Machine-learning estimates, not calculations

P-3m1 Ti2O(01-11) on F-43m GaAs(100) by surrogate r2SCAN+rVV10 (remark: this method failed a lab check: work of separation) -> W$_{sep}$ 2.19 J/m^2
NiSi$_{2}$(111)/tetragonal YSi$_{2}$(001) junction by surrogate r2SCAN+rVV10 -> W$_{sep}$ 1.65 J/m^2
VN(100)/CaAg(111) junction by surrogate r2SCAN+rVV10 -> W$_{sep}$ 1.45 J/m^2
RuO$_{2}$(100)/CaGe$_{2}$O$_{5}$(100) junction by surrogate r2SCAN+rVV10 (remark: this method failed a lab check: work of separation) -> W$_{sep}$ 1.21 J/m^2
RhSi(111)/BAs(111)B junction by surrogate r2SCAN+rVV10 (remark: this method failed a lab check: work of separation) -> W$_{sep}$ 3.19 J/m^2
BaAg$_{2}$(112)/LaMg$_{2}$(100) junction by surrogate r2SCAN+rVV10 -> W$_{sep}$ 1.52 J/m^2
Na(100)/RbLuSe$_{2}$(0001) junction by surrogate r2SCAN+rVV10 (remark: this method failed a lab check: work of separation) -> W$_{sep}$ 0.47 J/m^2
MgIn$_{2}$S$_{4}$(100)/SrTiO$_{3}$(100) junction by surrogate r2SCAN+rVV10 -> W$_{sep}$ 0.62 J/m^2
tetragonal MoO$_{2}$(101)/CuAl$_{2}$(110) junction by surrogate r2SCAN+rVV10 -> W$_{sep}$ 2.52 J/m^2
FeNi$_{3}$(111)/SiO$_{2}$(101) [P4$_{1}$2$_{1}$2] junction by surrogate r2SCAN+rVV10 (remark: this method failed a lab check: work of separation) -> W$_{sep}$ 2.01 J/m^2
NiAl(110) on YF3(001) (β-YF3 structure) by surrogate r2SCAN+rVV10 (remark: this method failed a lab check: a work of adhesion's change between two substrates) -> W$_{sep}$ 0.64 J/m^2
P63/mmc Cd(0001) on Pnma Pd3B(001) by surrogate r2SCAN+rVV10 -> W$_{sep}$ 2.26 J/m^2
Be(0001) on top of PdCoO$_{2}$(01−12) (delafossite structure) by surrogate r2SCAN+rVV10 (remark: this method has passed no lab check, and failed one on pairs that react) -> W$_{sep}$ 2.85 J/m^2
Mo(110) on top of Na$_{2}$O(110) (antifluorite structure) by surrogate r2SCAN+rVV10 (remark: this method failed a lab check: a work of adhesion's change between two substrates) -> W$_{sep}$ 1.51 J/m^2
SrPd$_{5}$(10-10)/SrAgP(10-10) junction by surrogate r2SCAN+rVV10 (remark: this method failed a lab check: work of separation) -> W$_{sep}$ 2.52 J/m^2
Cu(100)/ZrGe(110) junction by surrogate r2SCAN+rVV10 -> W$_{sep}$ 2.48 J/m^2
Fm-3m TaC(100) on Fm-3m SnF3(100) by surrogate r2SCAN+rVV10 (remark: this method failed a lab check: work of separation) -> W$_{sep}$ 1.05 J/m^2
Mo(100)/CaCd$_{2}$P$_{2}$(10-11) junction by surrogate r2SCAN+rVV10 (remark: this method failed a lab check: work of separation) -> W$_{sep}$ 2.66 J/m^2
Ag$_{3}$Sn(100)/Cr(100) junction by surrogate r2SCAN+rVV10 -> W$_{sep}$ 2.41 J/m^2
NbB$_{2}$(10-11)/SnS$_{2}$(0001) junction by surrogate r2SCAN+rVV10 (remark: this method failed a lab check: work of separation) -> W$_{sep}$ 0.92 J/m^2
GdAlO$_{3}$(110)/ZnSiO$_{3}$(100) junction by surrogate r2SCAN+rVV10 -> W$_{sep}$ 2.1 J/m^2
RuO$_{2}$(101)/BaS(100) junction by surrogate r2SCAN+rVV10 (remark: this method failed a lab check: work of separation) -> W$_{sep}$ 0.97 J/m^2
CaCd$_{2}$As$_{2}$(10-11)/RbMnF$_{3}$(100) junction by surrogate r2SCAN+rVV10 -> W$_{sep}$ 0.79 J/m^2
LaRu$_{2}$(111)/ScPt$_{3}$(100) junction by surrogate r2SCAN+rVV10 -> W$_{sep}$ 3.43 J/m^2
P63/mmc Co(0001) on Cmcm ScSi(111) by surrogate r2SCAN+rVV10 -> W$_{sep}$ 3.34 J/m^2
Ti$_{6}$O(10-10)/YB$_{12}$(111) junction by surrogate r2SCAN+rVV10 -> W$_{sep}$ 7.27 J/m^2
CoGe(110)/YZn(110) junction by surrogate r2SCAN+rVV10 -> W$_{sep}$ 3.12 J/m^2
Ge(111)/CdAs$_{2}$(100) junction by surrogate r2SCAN+rVV10 -> W$_{sep}$ 1.15 J/m^2
Im-3m Ta(110) on Cmcm InPO4(001) by surrogate r2SCAN+rVV10 (remark: this method failed a lab check: work of separation) -> W$_{sep}$ 2.41 J/m^2
K(110) on top of NaCl(001) (rock salt structure) by surrogate r2SCAN+rVV10 (remark: this method failed a lab check: a work of adhesion's change between two substrates) -> W$_{sep}$ 0.23 J/m^2
NaI(100)/RbCl(100) junction by surrogate r2SCAN+rVV10 -> W$_{sep}$ 0.33 J/m^2
Ti$_{3}$Se$_{4}$(10-10)/SiO$_{2}$(100) [I-42d] junction by surrogate r2SCAN+rVV10 (remark: this method failed a lab check: work of separation) -> W$_{sep}$ 2.05 J/m^2